Machine-learning estimates, not calculations

When a Ga2Se3(010)/GaPO4(0001) junction is calculated with ML-r2SCAN+rVV10, the work of separation is 0.75 J/m^2.
When Re(0001) on top of V-terminated V3Si(111) is calculated with ML-r2SCAN+rVV10 (remark: this method has passed no lab check, and failed one on pairs that react), the work of separation is 5.16 J/m^2.
We ran ML-r2SCAN+rVV10 on R-3m PdCoO2(01-12) on R-3m YOF(0001) (remark: this method failed a lab check: work of separation) and found that its work of separation is 0.6 J/m^2.
We ran ML-r2SCAN+rVV10 on a HgIn(01-12)/YbHg(100) junction and found that its work of separation is 2.14 J/m^2.
When a Ni3Si(100)/InOF(011) junction is calculated with ML-r2SCAN+rVV10 (remark: this method failed a lab check: work of separation), the work of separation is 1.64 J/m^2.
When a MoGe2(001)/TaB2(10-11) junction is calculated with ML-r2SCAN+rVV10, the work of separation is 2.66 J/m^2.
We ran ML-r2SCAN+rVV10 on a VIr3(111)/trigonal SiO2(01-11) junction (remark: this method failed a lab check: work of separation) and found that its work of separation is 2.01 J/m^2.
We ran ML-r2SCAN+rVV10 on Sr(111) on Ga2O3(010) (β-gallia structure) (remark: this method failed a lab check: a work of adhesion's change between two substrates) and found that its work of separation is 2.95 J/m^2.
When a ZrB2(0001)/PbI2(0001) junction is calculated with ML-r2SCAN+rVV10 (remark: this method failed a lab check: work of separation), the work of separation is 1.17 J/m^2.
We ran ML-r2SCAN+rVV10 on a Ru7B3(0001)/Ag2BaS2(0001) junction (remark: this method failed a lab check: work of separation) and found that its work of separation is 2.21 J/m^2.
When an Y2BiO2(101)/TeO2(100) junction is calculated with ML-r2SCAN+rVV10 (remark: this method failed a lab check: work of separation), the work of separation is 1.4 J/m^2.
We ran ML-r2SCAN+rVV10 on a TaSi2(10-11)/Ir3Si(001) junction and found that its work of separation is 4.95 J/m^2.
When a TaC(100)/ZnAl2S4(100) junction is calculated with ML-r2SCAN+rVV10 (remark: this method failed a lab check: work of separation), the work of separation is 0.82 J/m^2.
When a NdCd(110)/RbNdSe2(0001) junction is calculated with ML-r2SCAN+rVV10 (remark: this method failed a lab check: work of separation), the work of separation is 0.27 J/m^2.
When a Mo5Si3(110)/Ag2O(100) junction is calculated with ML-r2SCAN+rVV10 (remark: this method failed a lab check: work of separation), the work of separation is 3.96 J/m^2.
When a Li(100)/NbB2(11-20) junction is calculated with ML-r2SCAN+rVV10, the work of separation is 2.56 J/m^2.
We ran ML-r2SCAN+rVV10 on AgMg(110) on top of O-terminated PdCoO2(0001) (remark: this method has passed no lab check, and failed one on pairs that react) and found that its work of separation is 3.96 J/m^2.
When P6/mmm ThIr5(10-10) on Pm-3m SrMnO3(110) is calculated with ML-r2SCAN+rVV10 (remark: this method failed a lab check: work of separation), the work of separation is 2.8 J/m^2.
We ran ML-r2SCAN+rVV10 on an Y3Ge5(011)/MgGeAs2(100) junction (remark: this method failed a lab check: work of separation) and found that its work of separation is 1.52 J/m^2.
We ran ML-r2SCAN+rVV10 on an AlSb(111)B/RaF2(111) junction and found that its work of separation is 0.92 J/m^2.
When a LaZn(111)/Li(100) junction is calculated with ML-r2SCAN+rVV10, the work of separation is 1.31 J/m^2.
We ran ML-r2SCAN+rVV10 on I-42d ZnSnAs2(110) on Pmc21 ScAlN2(010) [wurtzite (10-10)] and found that its work of separation is 1.27 J/m^2.
We ran ML-r2SCAN+rVV10 on Pmmn Cu3Sn(100) on C2/c Nb2O5(100) (remark: this method failed a lab check: work of separation) and found that its work of separation is 0.96 J/m^2.
We ran ML-r2SCAN+rVV10 on a NbP(103)/hexagonal Co(10-10) junction and found that its work of separation is 3.38 J/m^2.